In place of calculations or measurements, all entries below give a machine-learned model's estimate of what the named method would yield. Some random noise has been added.

We report the ML-r²SCAN+rVV10 relaxed film-substrate work of separation for a film of Pt (111) on IrO2 (110) (rutile type) with 0.92 ML of Al at the interface (remark: this method has passed no lab check, and failed one on pairs that react) as 3.8 J/m².
For reference, the ML-r2SCAN impurity-modified work of separation for TiN (001) on Al-terminated Ti2AlC (0001) (211 MAX type) with H at 1/4 monolayer coverage trapped beneath the film (remark: not checked against measurements) is 0.8 J/m².
The ML-HSE06 prediction for the binding energy E_b (energy cost of separating the pair) for neutral defects of the Li–Ag complex (Li_Si–Ag_Si) in zinc-blende Si0.5Ge0.5 (F-43m, an ordered alloy) is about 0.79 eV.
The predicted segregation energy (dopant energy at the best interface site minus that inside the semiconductor) for a single Al interstitial located at the Ge (001)/ScRu boundary (remark: an idealized interface), using ML-r2SCAN, is -2.6 eV.
